Approximate values: calculated results with some random noise added.

The approximate r2SCAN+rVV10 with HSE06 band edges value of the conduction band offset ΔEc (positive if lower in HfNBr) for PbO on HfNBr is 1.8 eV.
The table lists the approximate DFT (r2SCAN) E_bind of the vacancy-impurity complex (attractive if > 0) for vacancy-mediated Cr diffusion on the W sublattice in bcc W (remark: The final single points moved r2SCAN's barrier by +0.25 eV, so it depends on the k-points, or on which electronic state a run finds) as about -0.06 eV.
Approximate DFT (r2SCAN) predicts the segregation energy relative to bulk silicon for lead occupying germanium or silicon sites at the interface of silicon grown on (001)-oriented Si0.75Ge0.25 (1.66×10¹⁴/cm²) (remark: the alloy is an ordered stand-in) to be about -0.03 eV.
The approximate hybrid DFT (HSE06) value of the binding energy (positive = bound) for neutral pair from neutral constituents for a silicon–oxygen divacancy in hafnon (HfSiO4) (remark: v_O–v_Si can rearrange into a lower defect; v_Si(0) can rearrange into a lower defect; v_Si can rearrange into a lower defect) is about 5.7 eV.
Note that the approximate hybrid DFT (HSE06) binding energy (positive = bound) for EF at midgap for Sn incorporated on the Ga sublattice next to Al incorporated on the Zn sublattice in InGaZnO4 (P2/m, monoclinic, alloy in an ordered configuration) is -0.4 eV.
If you need the work of separation for P4/mbm Nb3B2(100) on I41md NbP(101), approximate r2SCAN+rVV10 gives 4.59 J/m2.
When Pb replacing Ge or Si at the interface between Ge and the Si(110) substrate (1.59×10¹⁴/cm²) is treated with approximate DFT (r2SCAN), the partitioning energy (bulk Ge minus bulk Si) is about -0.05 eV.
[approximate DFT (r2SCAN)] The E_bind of the vacancy-impurity complex (attractive if > 0) for vacancy-mediated Ru diffusion on the Ir sublattice in fcc Ir is -0.06 eV.
With approximate DFT (r2SCAN), the ΔE_seg (deepest site) for S in Ir at 650 K is -1.96 eV.
Result for a H interstitial next to Nb incorporated on the W sublattice in 2H-WS2, approximate hybrid DFT (HSE06) level, binding energy (positive = bound) for neutral pair from neutral constituents: 1.99 eV.
In the approximate HSE06 + spin-orbit coupling description of Sb for Si in the film (site 1, with 1 Ti and 3 Si as neighbours) at a contact of amorphous Ti0.50Si0.50 on Si, sample 4, the electron SBH shift is 0.04 eV.
Next is Cl on S's site next to P on S's site in 2H-MoS2 (P63/mmc), where approximate hybrid DFT (HSE06) puts the binding energy (positive = bound) for EF at the CBM at 0.39 eV.
For the binding energy (positive = bound) for neutral pair from neutral constituents of Be on Ga's site next to Fe on Ga's site in β-Ga2O3 (C2/m), approximate hybrid DFT (HSE06) yields 0.06 eV.
With the approximate hybrid DFT (HSE06) functional, the binding energy (positive = bound) for neutral pair from neutral constituents for a C antisite on the Si site next to a C antisite on the Si site in 4H-SiC (P63mc, hexagonal) works out to 0.0 eV.
